Machine-learning estimates, not calculations

We ran ML-estimated HSE06 on N in place of one Ga atom beside an As_N substitution in wurtzite GaN (P63mc) (remark: shallow levels aren't counted) and found that its ε(0/-1) measured down from the conduction band edge is 0.63 eV. We ran ML-estimated HSE06 on P on O's site next to interstitial Li in wurtzite ZnO (P63mc) (remark: shallow levels aren't counted) and found that its depth of the +4/+2 level below the CBM is 2.5 eV. We ran surrogate HSE06 on P at a site normally held by Hf adjacent to the Te_O substitutional defect in HfO2 (Pca21) (remark: shallow levels aren't counted) and found that its transition level below conduction band (+1/-1) is 1.76 eV. We ran estimated HSE06 on the 1NN complex of one C atom in place of a host O atom with the Zr vacancy in baddeleyite (ZrO2) (remark: shallow levels aren't counted) and found that its transition level below conduction band (-2/-6) is 0.95 eV. We ran ML-predicted HSE06 on a nearest-neighbor pair of tungsten substituting for hafnium and potassium on the hafnium site in HfZrO4 (Pc) (an ordered alloy) (remark: shallow levels aren't counted) and found that its transition level below conduction band (-2/-3) is 1.53 eV. We ran estimated HSE06 on the nearest-neighbour pair of Sn substituting for Si and Br at a site normally held by O in low quartz (SiO2) (remark: shallow levels aren't counted) and found that its distance of the +1/0 level below the conduction band is 3.38 eV.